Machine-learning estimates for possibly hypothetical materials

With ML-r2SCAN shifted to the HSE06 gap, we obtain for B2Ba3O12Sn3 in P-62m, #189 a refractive index at 589 nm (E ⊥ c) of 1.86.